ML estimates for real and hypothetical materials

When LiBe2PCl2 (space group P2_1/m, #11) is calculated with ML-r²SCAN shifted to the HSE06 gap, the 589 nm birefringence is 0.100.